Machine-learning estimates for real and hypothetical materials:

## BiNi<sub>2</sub>VO<sub>6</sub>(110) [Cmcm]
ML-r2SCAN results
position of filled surface states above the valence band edge: 0.200 eV